Machine-learning estimates, not calculations

Formula & Functional & Remark & Ideal work of separation (W$_{sep}$) [J m-2] \\
\hline
orthorhombic ZrSi (010) on fcc Th (100) & ML-estimated r2SCAN+rVV10 & - & 2.44 \\
hexagonal Sr (10-10) on monazite NdPO$_{4}$ (001) & ML-estimated r2SCAN+rVV10 & this method failed a lab check: work of separation & 1.25 \\
tetragonal Sn (110) on C49 ZrSi$_{2}$ (001) & ML-estimated r2SCAN+rVV10 & - & 1.55 \\
cubic PrN (100) on orthorhombic Sr$_{3}$GeO (010) & ML-estimated r2SCAN+rVV10 & - & 0.93 \\
TiSi$_{2}$ (010) (Fddd) on hexagonal SrIn$_{2}$P$_{2}$ (0001) & ML-estimated r2SCAN+rVV10 & this method failed a lab check: work of separation & 1.7 \\
tetragonal TiAlN$_{2}$ (001) [rock salt (100)] on orthorhombic OsAs$_{2}$ (101) & ML-estimated r2SCAN+rVV10 & this method failed a lab check: work of separation & 2.26 \\
orthorhombic La$_{2}$TiO$_{5}$ (001) on tetragonal CuInS$_{2}$ (110) & ML-estimated r2SCAN+rVV10 & - & 1.29 \\
tetragonal Ta$_{5}$Si$_{3}$ (101) on tetragonal Ta$_{5}$Ge$_{3}$ (110) & ML-estimated r2SCAN+rVV10 & - & 4.89 \\
cubic Ca$_{3}$BiN (100) on orthorhombic K$_{2}$PtS$_{2}$ (001) & ML-estimated r2SCAN+rVV10 & - & 0.67 \\
P42/mnm CrO2(110) on Im-3m W(110) & ML-estimated r2SCAN+rVV10 & - & 2.98 \\
cubic YbHg (100) on hexagonal Ru (0001) & ML-estimated r2SCAN+rVV10 & - & 3.01 \\
trigonal Co$_{2}$AlSi$_{2}$ (11-20) on rhombohedral Ba$_{3}$As$_{2}$O$_{8}$ (01-12) & ML-estimated r2SCAN+rVV10 & this method failed a lab check: work of separation & 0.78 \\
Fddd TiSi2(111) on Fm-3m RbBr(100) & ML-estimated r2SCAN+rVV10 & this method failed a lab check: work of separation & 0.31 \\
orthorhombic Ti$_{3}$B$_{4}$ (001) on hexagonal AlN (10-10) & ML-estimated r2SCAN+rVV10 & this method failed a lab check: work of separation & 2.45 \\
pyrite-type PdSb$_{2}$ (100) on antifluorite Mg$_{2}$Si (110) & ML-estimated r2SCAN+rVV10 & this method failed a lab check: work of separation & 1.23 \\
cubic Pd$_{3}$Sn (100) on cubic Ir (100) & ML-estimated r2SCAN+rVV10 & - & 4.25 \\
cubic HfC (100) on fcc Al (100) & ML-estimated r2SCAN+rVV10 & - & 2.23 \\
hexagonal MoN (11-20) on trigonal SiO$_{2}$ (10-10) & ML-estimated r2SCAN+rVV10 & this method failed a lab check: work of separation & 3.63 \\
orthorhombic Ag$_{3}$Sn (100) on orthorhombic Rb$_{2}$PtS$_{2}$ (001) & ML-estimated r2SCAN+rVV10 & this method failed a lab check: work of separation & 0.41 \\
monoclinic BaBiO$_{3}$ (001) on tetragonal HfO$_{2}$ (101) & ML-estimated r2SCAN+rVV10 & - & 0.95 \\
trigonal Pr$_{2}$O$_{2}$Se (0001) on hexagonal CdS (10-10) & ML-estimated r2SCAN+rVV10 & - & 0.85 \\
P4/mmm NbIr(110) on Pm-3m LaSn3(110) & ML-estimated r2SCAN+rVV10 & - & 2.95 \\
tetragonal TiSb$_{2}$ (101) on tetragonal CuInSe$_{2}$ (103) & ML-estimated r2SCAN+rVV10 & this method failed a lab check: work of separation & 1.4 \\
cubic CuI (110) on rhombohedral Sr$_{2}$NBr (10-14) & ML-estimated r2SCAN+rVV10 & - & 0.64 \\